Predictions of a model fitted to DFT.

[ML-r2SCAN+rVV10] Rb8TaCu2I11Br3 (P1): formation energy from the elements = -1.3 eV per atom
[ML-DFT-r2SCAN] Ca5Ni15B4 (P63/mmc): formation energy from the elements = -0.3 eV per atom
[ML-DFT-r2SCAN] zirconium (P63/mmc), Al at infinite dilution: solution energy referenced to the solute's elemental chemical potential = -0.8 eV
[ML-HSE06 + spin-orbit coupling] AlAs0.625Sb0.375/In0.3125Al0.375Ga0.3125As on In0.125Ga0.875As(001) (remark: this method failed a lab check): valence band discontinuity ΔEv (positive if higher in the first layer) = 0.2 eV
[ML-r2SCAN+rVV10] MoO3(100) (molybdite type)–Na(110) interface (remark: this method failed a lab check): ideal work of separation (W_sep) = 2.1 J m-2
[ML-DFT-r2SCAN] Zr4InC2 (Cmcm), neutral point defect V(C), μ_C at the C-rich limit: defect formation enthalpy ΔHf = 2.6 eV
[ML-DFT-HSE06] potassium dimolybdate (P-1), point defect Ba(K) (remark: further charges may be stable): (0/+) level relative to the valence band maximum = 4.0 eV
[ML-r2SCAN+U] NbV3O8 (Cm): hole eff. mass = 8 m_e
[ML-DFT-r2SCAN] Sc8AsSe (Pmma), (001) face: vacuum work function = 3.4 eV
[an ML model of a learned potential] a-Si–Mg–O (24.2 at.% Si, 13.6 at.% Mg and 62.1 at.% O): density = 2.5 g/cm3
[ML-r2SCAN+rVV10] a-SiB0.476C2.952N0.333 (mass density 2.681 g cm⁻³) (remark: a learned potential made the glass): energy of formation = 0.3 eV per atom
[ML-r2SCAN+rVV10] LiBaCuSnS4 (I-4): CBM effective mass = 0.5 m_e
[ML-DFT-r2SCAN] ZrO2 with a PbPt metal gate (remark: a learned potential made the glass): ideal work of separation with unrelaxed surfaces = 0.3 J m-2
[ML-DFT-r2SCAN] amorphous WMn alloy (atomic ratio W:Mn = 62:38) (remark: a learned potential made the glass): energy of formation = 0.4 eV per atom
[ML-DFT-r2SCAN] SrMgZnIn2 (I4mm): formation energy from the elements = -0.4 eV per atom
[ML-r2SCAN+rVV10 with HSE06 band edges] monoclinic PbTi3O7(001) grown on cubic CeO2(111): valence band discontinuity ΔEv (positive if higher in the film) = 1.0 eV